Task: estimate the ML-r²SCANh result for Y4Ti3O12 in R32.
Answer: predicted direct band gap 4.50 eV

Task: estimate the ML-r²SCANh result for Mg11Sb4Se5 in I-4m2, No. 119.
Answer: predicted direct band gap 1.90 eV

Q: What does ML-DFT (r2SCAN) give for SrAcReO6 (strontium actinium rhenium oxide) in P312, No. 149?
A: The predicted direct band gap is 2.47 eV.

Task: estimate the ML-hybrid DFT (HSE06) result for ordered Sr0.75Ca0.25Te0.1875Se0.25S0.5625 in P4mm, No. 99.
Answer: predicted direct band gap 2.45 eV

Q: What does ML-hybrid DFT (HSE06) give for Fr2WBr6 (francium tungsten bromide) in Fm-3m, No. 225?
A: The predicted direct band gap is 1.42 eV.

Task: estimate the ML-hybrid DFT (HSE06) result for SbP9 in P21/c, No. 14.
Answer: predicted direct band gap 1.75 eV

Task: estimate the ML-hybrid DFT (HSE06) result for LiLaYTiO5Cl in P4/nmm, No. 129.
Answer: predicted direct band gap 4.60 eV

Task: estimate the ML-DFT (r2SCAN) result for Fr2BaVP6HO18 in Cc, No. 9.
Answer: predicted direct band gap 1.30 eV